| formula | space group | case | theory | remark | result |
|---|---|---|---|---|---|
| diamond (001)/BePd interface | - | - | ML-r²SCAN | - | interfacial energy γ 4.11 J m-2 |
| Cu2CdSnTe3S | Cm | Cd-site In (In_Cd), growth conditions giving the lowest defect formation energy | ML-r2SCAN+rVV10 with HSE06 band edges | further charges may be stable | E_form (EF at midgap) 0.33 eV |
| Sc2Zr5B12N | R-3m | (10-14) surface | ML-r²SCAN | - | surface energy γ 3.01 J m-2 |
| junction between InP1−xSbx (x = 0.3125) and Hg0.3125Zn0.6875S0.5Se0.125Te0.375, pseudomorphic on InP(110) | - | - | ML-HSE06 with spin–orbit coupling | this method failed a lab check | conduction band lineup (second layer measured from the first layer) -0.12 eV |